- tetragonal Zr3Ta4 intermetallic (I4/mmm): ML-r2SCAN elastic constant C66 51.5 GPa
- orthorhombic hafnium zirconium gallium sulfide Hf2ZrGa2S9 (Pmma): ML-r²SCAN+rVV10 elastic constant C66 27.4 GPa
- tetragonal Ti2RaGa intermetallic (P4/mmm): ML-r2SCAN elastic constant C66 33.2 GPa
- tetragonal AlPSe4 (P-4): ML-r²SCAN+rVV10 elastic constant C66 13.7 GPa
- GaCuPO (P4/nmm): ML-r2SCAN elastic constant C66 51.8 GPa
- Ca3Ir5 (Cmmm): ML-r2SCAN elastic constant C66 57.0 GPa
- triclinic CuSb3N3H4Tl (P-1): ML-r²SCAN+rVV10 elastic constant C66 9.9 GPa
- orthorhombic Y2WMnAu2C (Amm2): ML-r2SCAN elastic constant C66 53.7 GPa
- monoclinic Ni8PdGa2 intermetallic (C2/m): ML-r2SCAN elastic constant C66 104.7 GPa
- SmCoSi2 (Cc): ML-r2SCAN elastic constant C66 81.1 GPa
- Ca5OSe4 (I4): ML-r²SCAN+rVV10 elastic constant C66 40.8 GPa
- Ca8ScIn2 (C2/m): ML-r2SCAN elastic constant C66 20.9 GPa
- K2Ag4Se3 (C2/m): ML-r2SCAN elastic constant C66 12.9 GPa
- tetragonal Ti5CrRu4 intermetallic (P4/mmm): ML-r2SCAN elastic constant C66 86.4 GPa
- monoclinic SrZr3Mn2Pd4Au9 (P2/m): ML-r2SCAN elastic constant C66 47.4 GPa
- Ba4Ga3Sn (Pmm2): ML-r2SCAN elastic constant C66 21.9 GPa
- orthorhombic lanthanum titanium oxide La4TiO8 (Pnma): ML-r2SCAN elastic constant C66 46.4 GPa
- monoclinic Ga7Fe2Ge4Pb (C2/c): ML-r2SCAN elastic constant C66 43.8 GPa
- tetragonal Ir5PdGa4 intermetallic (P4/mmm): ML-r2SCAN elastic constant C66 89.0 GPa
- tetragonal B2AsSb (I-42d): ML-r2SCAN elastic constant C66 134.3 GPa
- Ta4RuAs (I422): ML-r2SCAN elastic constant C66 109.6 GPa
- tetragonal titanium zinc silicide Ti5ZnSi2 (I4/mcm): ML-r2SCAN elastic constant C66 79.1 GPa
- tetragonal La2TaCu intermetallic (P4/mmm): ML-r2SCAN elastic constant C66 27.6 GPa
- tetragonal Os5CoPd2 intermetallic (I4/mmm): ML-r2SCAN elastic constant C66 166.4 GPa